Calculated results with some random noise added

[approximate HSE06] polar orthorhombic HfO2 [Pca21], Al_Hf-Sr_Hf complex: fixed-charge binding energy for Al_Hf(-1) + Sr_Hf(-2) → Al_Hf–Sr_Hf(-3) = 0.04 eV